Output of a DFT surrogate (not simulated directly)

the C-terminated WC (0001)/Mg (0001) interface was studied in ML-r2SCAN+rVV10 (remark: this method failed a lab check), where its work of separation W_sep equals 4.45 J/m2.
Within ML-DFT (r2SCAN), ScGa2N3 (P3m1) is found to have a formation energy from the elements of -1.07 eV per atom.
In16Ge7CO40 (Cm) was studied in ML-DFT (r2SCAN), where its predicted Eg equals 1.70 eV.
amorphous Ge45Te34S21 was studied in ML-DFT (r2SCAN) (remark: a learned potential made the glass), where its static dielectric constant equals 24.0.
Within ML-r2SCAN+rVV10, the (110) surface of ScNbRu2 (Fm-3m) is found to have an E_vac − EF of 4.33 eV.
The (10-10) surface of CrP (P63/mmc) was studied in ML-DFT (r2SCAN), where its E_vac − EF equals 5.12 eV.
cubic MgAl2O4 (100) on tetragonal BiOCl (001) was studied in ML-r2SCAN+rVV10 with HSE06 band edges, where its VBO (MgAl2O4 − BiOCl) equals -0.58 eV.
amorphous Ge30Te63Se7 was studied in ML-r2SCAN with HSE06's shift (remark: a learned potential made the glass; this method failed a lab check), where its predicted Tauc gap energy ET equals 0.58 eV.
Rh17S18 (R3) was studied in ML-DFT (r2SCAN), where its compression modulus equals 150 GPa.
amorphous (SnO2)0.824(In2O3)0.094(Sc2O3)0.082 was studied in ML-r2SCAN+rVV10 (remark: a learned potential made the glass), where its formation energy per atom (E_form) equals -2.00 eV per atom.
Pu2InGa3 (P2221) was studied in ML-DFT (r2SCAN), where its compression modulus equals 67 GPa.
Within ML-DFT (r2SCAN), the amorphous SiO2/HfO2 interface modified by an oxide layer of 75 at.% Lu and 25 at.% Mo on a cation basis (remark: a learned potential made the glass; this method failed a lab check; the HfO2 is largely crystalline) is found to have a threshold voltage shift of -0.153 V.
Within ML-DFT (r2SCAN), La2CuGe (Cmcm) is found to have a rigidity modulus of 23.6 GPa.
InAs/In0.8125Ga0.1875As on GaAs(001) was studied in ML-HSE06 with spin–orbit coupling (remark: this method failed a lab check), where its VBO (InAs − In0.8125Ga0.1875As) equals 0.06 eV.
Within ML-DFT (r2SCAN), the (001) Tl2KTe3 surface (C2/m) is found to have a surface energy of 0.16 J/m2.
Within ML-r2SCAN with HSE06 band edges, ZrW2 in contact with GaN (0001) (remark: this method failed a lab check) is found to have an n-type SBH of 0.72 eV.
the trigonal NiTe2 (0001)/cubic K2Se (110) interface was studied in ML-r2SCAN+rVV10 (remark: this method failed a lab check), where its work of separation W_sep equals 0.34 J/m2.
Ti3Pd5 in contact with AlGaN2 (000-1) was studied in ML-r2SCAN with HSE06 band edges (remark: this method failed a lab check), where its n-type SBH equals 1.80 eV.
Within ML-r2SCAN+rVV10, the (0001) surface of K4CdBi2 (R-3m) is found to have an ionisation energy of 2.88 eV.
Within ML-r2SCAN+rVV10, TlAgTcCl6 (P312) is found to have a formation energy from the elements of -0.98 eV per atom.
Sr8B2P5RuAu (R3c) (300 K) was studied in ML-r2SCAN+rVV10, where its isotopically pure κph equals 1.27 W m-1 K-1.
Rh with As in solid solution (800 K) was studied in ML-DFT (r2SCAN), where its grain boundary segregation free energy equals -0.84 eV.
Within ML-r2SCAN+rVV10, the BaF2 (111)/Sr (111) interface (remark: this method failed a lab check) is found to have a work of separation W_sep of 0.44 J/m2.
Ca5Hf3Ge6SiTeO28 (Pm) was studied in ML-DFT (r2SCAN), where its compression modulus equals 167 GPa.
Within ML-HSE06 with spin–orbit coupling, the InAs/MgS heterojunction, coherently strained to (001)-oriented Zn0.625Cd0.375Se (remark: this method failed a lab check) is found to have a VBO (InAs − MgS) of 2.47 eV.
Bi4As8O17 (Pc) was studied in ML-DFT (r2SCAN), where its lattice contribution to the thermal conductivity at room temperature (directional average, single isotope per element, r2SCAN + BTE) equals 0.74 W m-1 K-1.
Within ML-DFT (r2SCAN), the (112) Cr2CuSn surface (I4/mmm) is found to have an E_vac − EF of 4.44 eV.
Within ML-HSE06 with spin–orbit coupling, the In0.125Al0.875N/Al0.375Ga0.625N heterojunction, coherently strained to (0001)-oriented GaN (remark: this method failed a lab check) is found to have a VBO (In0.125Al0.875N − Al0.375Ga0.625N) of -0.20 eV.
Within ML-HSE06 with spin–orbit coupling, the GaN/In0.1875Al0.1875Ga0.625N heterojunction, coherently strained to (0001)-oriented ZnO (remark: this method failed a lab check) is found to have a VBO (GaN − In0.1875Al0.1875Ga0.625N) of -0.01 eV.
the 4H-type SiC (10−10)/CuZn (110) interface was studied in ML-r2SCAN+rVV10 with HSE06 band edges, where its n-type SBH equals 1.78 eV.
Within ML-DFT (r2SCAN), the (110) Y2AgAl surface (Fm-3m) is found to have an E_vac − EF of 3.56 eV.
Within ML-DFT (r2SCAN), Sm2ScAu (Imm2) is found to have a plasma frequency ωp of 3.02 eV.